Surrogate-model predictions for real and hypothetical materials.

[ML-r²SCAN+rVV10] R3̄m LiPb(101̄1)/Pm3̄m TiRe(111) interface, coincidence cell 2: minimum atom–atom distance between film and substrate = 2.69 Å
[ML-r²SCAN+rVV10] R-3m CdCN2(01-12) on P-43m Cu3TaS4(100), fit 2: minimum atom–atom distance between film and substrate = 1.96 Å
[ML-r²SCAN+rVV10] I4₁/amd Sn(110)/I4̄2d CuInTe₂(001) interface: minimum atom–atom distance between film and substrate = 2.68 Å
[ML-r²SCAN+rVV10] P6₃/mcm Mn₅Ge₃(0001)/Fm3̄m Mg₂Sn(110) interface: minimum atom–atom distance between film and substrate = 2.64 Å
[ML-r²SCAN+rVV10] Cmc21 Ge2ON2(100) on Fm-3m K2PtCl6(111): minimum atom–atom distance between film and substrate = 2.15 Å
[ML-r²SCAN+rVV10] Pm3̄n V₃Sn(100)/P3₂21 SiO₂(101̄0) interface: minimum atom–atom distance between film and substrate = 1.91 Å
[ML-r²SCAN+rVV10] P63/mmc Li3P(0001) on R-3m Sb(0001): minimum atom–atom distance between film and substrate = 2.74 Å
[ML-r²SCAN+rVV10] I4₁md NbP(001)/Pnma Bi₂S₃(100) interface: minimum atom–atom distance between film and substrate = 2.41 Å
[ML-r²SCAN+rVV10] Cmcm SnSe(010)/P6₃/mmc MoTe₂(0001) interface: minimum atom–atom distance between film and substrate = 3.64 Å
[ML-r²SCAN+rVV10] Ibam Na₃AgO₂(001)/P2₁2₁2₁ Ag₂GeO₃(001) interface: minimum atom–atom distance between film and substrate = 2.08 Å
[ML-r²SCAN+rVV10] Im-3m K(110) on P3121 Se(10-10): minimum atom–atom distance between film and substrate = 3.04 Å
[ML-r²SCAN+rVV10] Cmcm HfSi₂(010)/Ia3̄ Gd₂O₃(110) interface: minimum atom–atom distance between film and substrate = 1.95 Å
[ML-r²SCAN+rVV10] I4/m Ti₅Se₄(110)/Cm AlGa₃N₄(010) [wurtzite (11-20)] interface: minimum atom–atom distance between film and substrate = 1.99 Å
[ML-r²SCAN+rVV10] Pm3̄m ScPt(110)/C2/m Gd₃BiO₃(100) interface: minimum atom–atom distance between film and substrate = 2.12 Å
[ML-r²SCAN+rVV10] Pbca PdSe₂(001)/R3̄c LaAlO₃(101̄4) interface: minimum atom–atom distance between film and substrate = 2.72 Å
[ML-r²SCAN+rVV10] Fd3̄m Y₂Ti₂O₇(110)/P2₁/c Ca₃WO₆(101̄) interface: minimum atom–atom distance between film and substrate = 1.88 Å